- monolayer GaSe on Sn(100): ML-r2SCAN+rVV10 unrelaxed work of separation 0.32 J/m²
- ML BiOCl/Co(10-10): ML-r2SCAN+rVV10 unrelaxed work of separation 0.54 J/m²
- ML MoSSe (Se side down)/Ru(0001): ML-r2SCAN+rVV10 unrelaxed work of separation 1.45 J/m²
- ML BiOBr/Ir(100): ML-r2SCAN+rVV10 unrelaxed work of separation 0.71 J/m²
- ML α-In2Se3 (octahedral In down)/Al(100): ML-r2SCAN+rVV10 unrelaxed work of separation 4.03 J/m²
- monolayer MoSi2N4 on Pd(111): ML-r2SCAN+rVV10 unrelaxed work of separation 0.61 J/m²
- ML WS2/Ag(110): ML-r2SCAN+rVV10 unrelaxed work of separation 0.70 J/m²
- ML SnS2/AuIn2(111): ML-r2SCAN+rVV10 unrelaxed work of separation 0.64 J/m²
- monolayer MoSe2 on Ti2CCl2: ML-r2SCAN+rVV10 unrelaxed work of separation 0.29 J/m²
- monolayer PbI2 on Cu(110): ML-r2SCAN+rVV10 unrelaxed work of separation 0.52 J/m²
- ML MoSe2/Mo(110): ML-r2SCAN+rVV10 unrelaxed work of separation 1.56 J/m²
- monolayer MoSSe (Se side down) on ZrSiTe: ML-r2SCAN+rVV10 unrelaxed work of separation 0.29 J/m²
- ML SnSe2/TiSe2: ML-r2SCAN+rVV10 unrelaxed work of separation 0.24 J/m²
- ML WSi2N4/Ni(111): ML-r2SCAN+rVV10 unrelaxed work of separation 0.51 J/m²
- ML GaTe/VSe2: ML-r2SCAN+rVV10 unrelaxed work of separation 0.26 J/m²
- ML GaTe/MoSi2(110): ML-r2SCAN+rVV10 unrelaxed work of separation 0.81 J/m²
- ML GeSe/TaC(100): ML-r2SCAN+rVV10 unrelaxed work of separation 0.90 J/m²
- ML PdS2/CoSi2(111): ML-r2SCAN+rVV10 unrelaxed work of separation 1.14 J/m²
- monolayer WS2 on Ir(111): ML-r2SCAN+rVV10 unrelaxed work of separation 1.19 J/m²
- ML ZrS2/ZrN(100): ML-r2SCAN+rVV10 unrelaxed work of separation 1.95 J/m²
- ML WSSe (S side down)/Os(10-10): ML-r2SCAN+rVV10 unrelaxed work of separation 1.57 J/m²
- ML MoS2/RuO2(110): ML-r2SCAN+rVV10 unrelaxed work of separation 0.41 J/m²
- ML GaTe/PtTe2: ML-r2SCAN+rVV10 unrelaxed work of separation 0.24 J/m²
- ML α-In2Se3 (octahedral In down)/Pd(100): ML-r2SCAN+rVV10 unrelaxed work of separation 2.12 J/m²
- ML MoSSe (S side down)/Y(0001): ML-r2SCAN+rVV10 unrelaxed work of separation 2.52 J/m²
- ML Bi2Te3/Sn(101): ML-r2SCAN+rVV10 unrelaxed work of separation 0.41 J/m²
- ML HfS2/NiSi2(111): ML-r2SCAN+rVV10 unrelaxed work of separation 0.51 J/m²
- monolayer h-BN on Cu3Au(111): ML-r2SCAN+rVV10 unrelaxed work of separation 0.41 J/m²
- ML ZrSe3/PtTe2: ML-r2SCAN+rVV10 unrelaxed work of separation 0.40 J/m²
- ML ZrS2/WSi2(110): ML-r2SCAN+rVV10 unrelaxed work of separation 1.03 J/m²
- monolayer PtS2 on WSi2(110): ML-r2SCAN+rVV10 unrelaxed work of separation 1.43 J/m²
- ML BiOCl/Fe(100): ML-r2SCAN+rVV10 unrelaxed work of separation 0.64 J/m²